Estimates, from a fitted model

For each compound: ML-estimated elastic stiffness constant C11 [GPa]; ML-estimated average volume per atom [Å³/atom]; ML-estimated Debye temperature [K]; ML-estimated modulus of compression [gigapascals]
Cu0.9O0.1 is 190 11.71 323 140
Be2Si0.99Ge0.01O4 is 340 8.80 931 210
InFeAlO4 is 250 11.14 517 180
Ba0.7Pb0.3HfO3 is 270 14.53 414 150
Cd0.8Ag3.2 is 110 17.51 202 90
ErGe2CPt2 is 230 16.07 247 150
Ni3.04Al0.88Ta0.076Zr0.004 is 240 11.46 461 180
BaKAs3O9 is 90 15.25 337 52
MnTiO4 is 330 10.39 640 160
Mn0.5Zn3.5 is 130 14.76 321 90
Ni4Ca3RbF15 is 130 13.26 415 72
Os2Pd7Ag is 280 14.67 299 200
La3K7Br16 is 33 34.1 158 17
Rb3Sb1.73Bi0.27Cl9 is 26 31.7 164 15
Fe0.9Ni0.1 is 200 11.92 421 150
MoNdLiF10 is 57 14.14 278 32
MgNi is 130 14.40 396 90
MgO4Sc2 is 250 11.70 677 170
ZnPt0.95Hg0.05 is 270 14.43 290 180
PbFe0.55Nb0.45O3 is 190 13.05 318 120
GaNb is 260 16.41 394 170